Predictions of a model fitted to DFT for materials that may not exist (not first-principles results)

- stack with a mixed oxide of cerium (50%) and titanium (50%) between amorphous SiO2 and amorphous HfO2: ML-DFT-r2SCAN (remark: a learned potential made the glass; this method failed a lab check; the HfO2 is largely crystalline) V_t shift -0.388 V
- stack with a mixed oxide of tantalum (75%) and niobium (25%) between amorphous SiO2 and amorphous HfO2: ML-DFT-r2SCAN (remark: a learned potential made the glass; this method failed a lab check; the HfO2 is largely crystalline) V_t shift -0.207 V
- amorphous SiO2/HfO2 with an oxide layer of 75% Y and 25% Be: ML-DFT-r2SCAN (remark: a learned potential made the glass; this method failed a lab check; the HfO2 is largely crystalline) V_t shift -0.304 V
- amorphous SiO2/HfO2 with an oxide layer of 75% Pa and 25% In: ML-DFT-r2SCAN (remark: a learned potential made the glass; this method failed a lab check; the HfO2 is largely crystalline) V_t shift -0.175 V
- stack with a mixed oxide of silver (75%) and niobium (25%) between amorphous SiO2 and amorphous HfO2: ML-DFT-r2SCAN (remark: a learned potential made the glass; this method failed a lab check; the HfO2 is largely crystalline) V_t shift -0.860 V
- stack with a mixed oxide of europium (50%) and dysprosium (50%) between amorphous SiO2 and amorphous HfO2: ML-DFT-r2SCAN (remark: a learned potential made the glass; this method failed a lab check; the HfO2 is largely crystalline) V_t shift -0.417 V
- SiO2/HfO2 (amorphous, oxide dipole layer with Ba/Na = 50/50, Ba + Na dose: 10.9×10¹⁴ atoms/cm²): ML-DFT-r2SCAN (remark: a learned potential made the glass; this method failed a lab check; the HfO2 is largely crystalline) V_t shift -1.499 V
- stack with a mixed oxide of tellurium (75%) and lanthanum (25%) between amorphous SiO2 and amorphous HfO2: ML-DFT-r2SCAN (remark: a learned potential made the glass; this method failed a lab check; the HfO2 is largely crystalline) V_t shift -0.728 V